These calculated values have been blurred a little, so none is exact

When diffusing H interstitials with charge +1 in Cu2O (cuprite) is calculated with approximate r2SCAN, the energy barrier for diffusion (excluding formation) (in all three dimensions) is 0.05 eV.
When interstitial Pt diffusion in InGaAs2 (space group P-4m2) (ordered zinc-blende, charge +1, unpaired electrons: 1) is calculated with approximate HSE06 (remark: The search reached its limit of time before it had tried every likely hop, so a lower path is likelier than usual), the long-range migration barrier (at least along [1 -1 0]) is 0.48 eV.
We ran approximate HSE06 on a complex of an Al atom occupying a Si site and interstitial F in 4H-SiC (remark: at or just beyond a band edge in HSE06) and found that its E_C − ε(+1/0) is 3.4 eV.
We ran approximate HSE06 on P on Si's site next to a vacancy of Si in diamond cubic Si and found that its 0/-1 level, VBM-referenced is 0.71 eV.
We ran approximate HSE06 on a complex of carbon on the oxygen site and indium substituting for hafnium in monoclinic HfO2 (space group P21/c) and found that its pair binding energy at total charge +3 is 1.34 eV.
We ran approximate HSE06 on the As_B-C_As complex in zinc-blende BAs (remark: As_B–C_As(+1) can rearrange into a lower defect; As_B–C_As can rearrange into a lower defect) and found that its binding energy evaluated at the valence band's top is 1.96 eV.
When the Mg_Al-V_Al pair with charge -4 in zinc-blende AlAs is calculated with approximate HSE06 (remark: The guest and the vacancy have formal charges of one sign, so they may repel, and be kept together only by the definition; In r2SCAN a form with the empty site further from the guest, or the host further rearranged, lies up to 0.3 eV below the lowest compact form; The r2SCAN search in 216 sites also met a path whose top is at only about 1.5 eV), the diffusion barrier (in all three dimensions) is 2.2 eV.
When the N_O substitutional defect and one F atom in an interstitial position side by side in quartz (SiO2) (space group P3221) is calculated with approximate HSE06 (remark: N_O–F_i can rearrange into a lower defect; F_i can rearrange into a lower defect), the binding energy (positive if they attract) (N_O(0) + F_i(0) → N_O–F_i(0)) is 2.88 eV.
When C substituting for O next to substitutional Sr on the Hf site in Hf0.5Zr0.5O2 in hafnia's polar orthorhombic form, with Hf and Zr in alternate (001) planes is calculated with approximate HSE06, the transition level for -3/-4 relative to the VBM is 3.91 eV.
When the N-on-O substitution and substitutional Al on the Zn site on neighbouring sites in wurtzite ZnO is calculated with approximate HSE06, the binding energy for E_F pinned at mid-gap is 0.23 eV.
When Si on interstitial sites in charge state +2 in zinc-blende GaSb is calculated with approximate HSE06, the activation energy for migration (in all three dimensions) is 0.84 eV.
We ran approximate HSE06 on Be vacancy in wurtzite BeO and found that its thermodynamic -1/-2 level above the valence band is 3.01 eV.
We ran approximate HSE06 on Ga on Ge's site next to interstitial H in germanium and found that its pair binding energy for a Fermi level at the conduction band's bottom is -0.15 eV.
When Mo_Ir with a neighbouring V_Ir in Ir (fcc) is calculated with approximate r2SCAN, the energy barrier for diffusion (excluding formation) (in all three dimensions) is 2.5 eV.
When Si on La's site next to Y on La's site in hexagonal La2O3 (space group P-3m1) is calculated with approximate HSE06 (remark: Si_La–Y_La(-1) has rearranged away from the named sites; the host may rearrange around Si_La–Y_La(-1); a level of Y_La(-1) may be missing), the complex binding energy with E_F at the conduction band's bottom is -0.12 eV.
When substitutional boron on the silicon sublattice next to a F_i interstitial in zinc-blende SiGe (space group F-43m) (an ordered alloy) is calculated with approximate HSE06 (remark: B_Si–F_i can rearrange into a lower defect; B_Si(-1) can rearrange into a lower defect; F_i can rearrange into a lower defect), the binding energy for B_Si(-1) + F_i(-1) → B_Si–F_i(-2) is -0.28 eV.